amorphous (B₂O₃)₀.₅₁(K₂O)₀.₄₉ by ML-r2SCAN with HSE06's shift (remark: a learned potential made the glass; this method failed a lab check) → predicted Tauc gap 5.70 eV
amorphous Sn₁₇Te₃₀Se₅₃ by ML-r2SCAN with HSE06's shift (remark: a learned potential made the glass; this method failed a lab check) → predicted Tauc gap 0.86 eV
amorphous Al95Sr5 oxynitride with 36% N by ML-r2SCAN with HSE06's shift (remark: a learned potential made the glass; this method failed a lab check) → predicted Tauc gap 4.35 eV
amorphous As₁₁Sb₆₅Te₇Se₁₇ by ML-r2SCAN with HSE06's shift (remark: a learned potential made the glass; this method failed a lab check) → predicted Tauc gap 0.29 eV
amorphous (ZrO₂)₀.₈₇₇(Y₂O₃)₀.₀₇(SrO)₀.₀₅₃ by ML-r2SCAN with HSE06's shift (remark: a learned potential made the glass; this method failed a lab check) → predicted Tauc gap 5.15 eV
amorphous Zr₀.₆₈La₀.₂₆Al₀.₀₆O₀.₇₃₆N₀.₇₃₆ by ML-r2SCAN with HSE06's shift (remark: a learned potential made the glass; this method failed a lab check) → predicted Tauc gap 3.05 eV
amorphous Ga₁₄Te₆₂S₂₄ by ML-r2SCAN with HSE06's shift (remark: a learned potential made the glass; this method failed a lab check) → predicted Tauc gap 0.62 eV
amorphous Si71B29 oxynitride with 40% N by ML-r2SCAN with HSE06's shift (remark: a learned potential made the glass; this method failed a lab check) → predicted Tauc gap 5.26 eV
amorphous (SiO₂)₀.₇₂₆(Al₂O₃)₀.₁₅₉(B₂O₃)₀.₁₁₅ by ML-r2SCAN with HSE06's shift (remark: a learned potential made the glass; this method failed a lab check) → predicted Tauc gap 7.02 eV
amorphous (BaO)₀.₅(TiO₂)₀.₅ by ML-r2SCAN with HSE06's shift (remark: a learned potential made the glass; this method failed a lab check) → predicted Tauc gap 4.78 eV
amorphous Ga₀.₉₄Zr₀.₀₆O₀.₈₉₇N₀.₄₂₂ by ML-r2SCAN with HSE06's shift (remark: a learned potential made the glass; this method failed a lab check) → predicted Tauc gap 2.98 eV
amorphous (SiO₂)₀.₅₄(GeO₂)₀.₂₅(ZrO₂)₀.₂₁ by ML-r2SCAN with HSE06's shift (remark: a learned potential made the glass; this method failed a lab check) → predicted Tauc gap 5.90 eV
amorphous Si15Sn22Se63 by ML-r2SCAN with HSE06's shift (remark: a learned potential made the glass; this method failed a lab check) → predicted Tauc gap 1.48 eV
amorphous Sb26Zr16Se58 by ML-r2SCAN with HSE06's shift (remark: a learned potential made the glass; this method failed a lab check) → predicted Tauc gap 1.40 eV
amorphous Ni71Ta29 oxide by ML-r2SCAN with HSE06's shift (remark: a learned potential made the glass; this method failed a lab check) → predicted Tauc gap 4.39 eV
amorphous Zr₀.₅₈Ti₀.₁₈La₀.₁₄Si₀.₁O₁.₄₀₄N₀.₃₅₁ by ML-r2SCAN with HSE06's shift (remark: a learned potential made the glass; this method failed a lab check) → predicted Tauc gap 3.60 eV
amorphous Sr58Y30Mo12 oxide by ML-r2SCAN with HSE06's shift (remark: a learned potential made the glass; this method failed a lab check) → predicted Tauc gap 3.95 eV
amorphous Hf85Nb15 oxynitride with 37% N by ML-r2SCAN with HSE06's shift (remark: a learned potential made the glass; this method failed a lab check) → predicted Tauc gap 3.19 eV
amorphous Sn83Mo14Ga3 oxide by ML-r2SCAN with HSE06's shift (remark: a learned potential made the glass; this method failed a lab check) → predicted Tauc gap 2.92 eV
amorphous (HfO₂)₀.₈₅₁(TiO₂)₀.₁₂₃(Ta₂O₅)₀.₀₂₆ by ML-r2SCAN with HSE06's shift (remark: a learned potential made the glass; this method failed a lab check) → predicted Tauc gap 4.39 eV
amorphous As₂₄Sb₁₇Se₅₉ by ML-r2SCAN with HSE06's shift (remark: a learned potential made the glass; this method failed a lab check) → predicted Tauc gap 1.44 eV
amorphous In31Se69 by ML-r2SCAN with HSE06's shift (remark: a learned potential made the glass; this method failed a lab check) → predicted Tauc gap 1.33 eV
amorphous (Nb₂O₅)₀.₆₁₃(Ta₂O₅)₀.₂₇₄(TiO₂)₀.₁₁₃ by ML-r2SCAN with HSE06's shift (remark: a learned potential made the glass; this method failed a lab check) → predicted Tauc gap 4.20 eV
amorphous (ZrO₂)₀.₆₈₇(Nb₂O₅)₀.₂₂₇(HfO₂)₀.₀₈₆ by ML-r2SCAN with HSE06's shift (remark: a learned potential made the glass; this method failed a lab check) → predicted Tauc gap 4.37 eV
amorphous (MgO)₀.₇₇(HfO₂)₀.₂₃ by ML-r2SCAN with HSE06's shift (remark: a learned potential made the glass; this method failed a lab check) → predicted Tauc gap 5.10 eV
amorphous Si45B33Sr22 oxynitride with 22% N by ML-r2SCAN with HSE06's shift (remark: a learned potential made the glass; this method failed a lab check) → predicted Tauc gap 5.50 eV
amorphous Ge₁₃Sb₇Te₁₉Se₆₁ by ML-r2SCAN with HSE06's shift (remark: a learned potential made the glass; this method failed a lab check) → predicted Tauc gap 1.20 eV
amorphous (Bi₂O₃)₀.₃₈(SiO₂)₀.₄₅(Al₂O₃)₀.₁₇₁ by ML-r2SCAN with HSE06's shift (remark: a learned potential made the glass; this method failed a lab check) → predicted Tauc gap 3.87 eV
amorphous Si45Zr39Ca12B4 oxide by ML-r2SCAN with HSE06's shift (remark: a learned potential made the glass; this method failed a lab check) → predicted Tauc gap 5.65 eV
amorphous As27Sn14Se59 by ML-r2SCAN with HSE06's shift (remark: a learned potential made the glass; this method failed a lab check) → predicted Tauc gap 1.29 eV
amorphous Sb17Ge22Se18Te43 by ML-r2SCAN with HSE06's shift (remark: a learned potential made the glass; this method failed a lab check) → predicted Tauc gap 0.72 eV
amorphous (MgO)₀.₈₅₁(La₂O₃)₀.₁₀₅(SiO₂)₀.₀₄₄ by ML-r2SCAN with HSE06's shift (remark: a learned potential made the glass; this method failed a lab check) → predicted Tauc gap 5.01 eV